These calculated values have been blurred a little, so none is exact

wurtzite GaN [P63mc], C on N's site next to Li on Ga's site
functional: approximate HSE06 hybrid DFT
remark: C_N–Li_Ga can rearrange into a lower defect
binding energy of the complex (EF at the CBM, > 0 is attractive): -2.15 eV